Rough figures, taken from calculations and perturbed at random.

Evaluating the metastable transition level above valence band (-3/-4) for the Vac_{Hf} defect in monoclinic HfO2 (remark: v_Hf(-4) may not be converged) with approximate r2SCAN meta-GGA gives about 1.14 eV.
The value we adopt for the approximate r2SCAN meta-GGA metastable transition level above valence band (+3/+2) of C on O's site next to Ge on Ga's site in β-Ga2O3 (C2/m) is about 1.0 eV.
With exchange and correlation described by approximate HSE06 hybrid DFT, the metastable transition level above valence band (+1/0) for the N_{O} defect in bixbyite In2O3 (Ia-3) is about 0.70 eV.
With the approximate HSE06 hybrid DFT functional, the metastable transition level above valence band (-1/-2) for the Lu_{Hf}-Sn_{Hf} complex in baddeleyite-type HfO2 works out to 4.76 eV.
Our approximate HSE06 hybrid DFT estimate of the metastable transition level above valence band (+1/0) for the F_{O}-S_{O} complex in quartz (SiO2) (P3221) (remark: F_O–S_O(+1) has rearranged away from the named sites) is about 5.3 eV.
Our approximate r2SCAN meta-GGA estimate of the metastable transition level above valence band (+2/+1) for the Vac_{As}-H_{i} complex in zinc-blende GaAs (remark: v_As–H_i can rearrange into a lower defect) is 0.47 eV.
Property: metastable transition level above valence band (-1/-2); system: Li on Ga's site next to N on O's site in beta-Ga2O3 (C2/m); approximate r2SCAN meta-GGA value: 1.5 eV.
For the C_{O}-Ga_{Zr} complex in monoclinic ZrO2 (P21/c), the approximate HSE06 hybrid DFT metastable transition level above valence band (+1/0) is 3.64 eV.
Approximate r2SCAN meta-GGA predicts the metastable transition level above valence band (+1/0) for the Sc_{Ga}-F_{i} complex in alpha-GaN (remark: Sc_Ga–F_i(+1) can rearrange into a lower defect; Sc_Ga–F_i can rearrange into a lower defect; the host may rearrange around Sc_Ga–F_i(+1)) to be about 0.07 eV.
[approximate HSE06 hybrid DFT] The metastable transition level above valence band (+4/+3) for the La_{Hf}-S_{O} complex in baddeleyite-type HfO2 (remark: the host may rearrange around La_Hf–S_O(+3); a level of La_Hf–S_O may be missing) is 0.50 eV.
Evaluating the metastable transition level above valence band (+3/+2) for the Zr_{Ga}-Vac_{O} complex in monoclinic Ga2O3 (remark: Zr_Ga–v_O(+3) has rearranged away from the named sites) with approximate HSE06 hybrid DFT gives about 3.1 eV.
For the B_{Al}-H_{i} complex in wurtzite AlN, the approximate HSE06 hybrid DFT metastable transition level above valence band (+1/0) is about 4.07 eV.
The metastable transition level above valence band (0/-1) obtained with approximate HSE06 hybrid DFT for the C_{N}-F_{i} complex in wurtzite GaN (P63mc) (remark: C_N–F_i can rearrange into a lower defect) is about 2.6 eV.
The metastable transition level above valence band (0/-1) obtained with approximate HSE06 hybrid DFT for B on Si's site next to a vacancy of N in β-Si3N4 (P63/m) is about 4.70 eV.
The table lists the approximate r2SCAN meta-GGA metastable transition level above valence band (-5/-6) for the F_{O}-P_{Si} complex in hafnon (HfSiO4) (remark: some electrons of F_O–P_Si(-6) may be the host's own; F_O–P_Si(-6) may not be converged; the host may rearrange around F_O–P_Si(-6)) as 4.80 eV.
Density functional theory with approximate HSE06 hybrid DFT puts the metastable transition level above valence band (-1/-2) for La on Hf's site next to Mg on Hf's site in monoclinic HfO2 (P21/c) (remark: the host may rearrange around La_Hf–Mg_Hf(-1)) at 2.1 eV.
